# Values estimated by a neural network

Calculations on monoclinic Gd2W3O12 with ML-r²SCAN and HSE06 yield a high-frequency dielectric constant of 3.73.
Calculations on cubic ScAs in F-43m, no. 216 with ML-r²SCANh yield a high-frequency dielectric constant of 6.97.
With ML-HSE06, we obtain for tetragonal Ca2FeO3Cl in P4/nmm, no. 129 a high-frequency dielectric constant of 3.91.
With ML-r²SCAN, we obtain for tetragonal Sr2La3Ti2In3N10 in P4/nmm, no. 129 an ε_elec from r2SCAN of 7.55.
With ML-r²SCAN, we obtain for monoclinic Lu2Ge2O7 in C2/m, no. 12 an ε_elec from r2SCAN of 3.36.
With ML-r²SCAN+U and HSE06, we obtain for Rb2MnCl4 in Pbam a high-frequency dielectric constant of 2.64.
With ML-HSE06, we obtain for monoclinic SiC2O4 in C2/c, no. 15 a high-frequency dielectric constant of 2.40.
Calculations on La2Ta2O7F2 in C2/m with ML-r²SCAN yield a high-frequency dielectric constant of 4.10.
Calculations on CaSnN2 in P-1 with ML-r²SCAN yield an ε_elec from r2SCAN of 6.10.
Calculations on CdMnTeO6 in P-4m2 with ML-r²SCAN+U and HSE06 yield a high-frequency dielectric constant of 4.72.
Calculations on LaScO3 in R-3c with ML-HSE06 yield a high-frequency dielectric constant of 4.33.
With ML-HSE06, on the structure from r²SCAN, we obtain for Hf2WO6F2 in Cmm2 an electronic contribution to the relative permittivity at the HSE06 level of 3.89.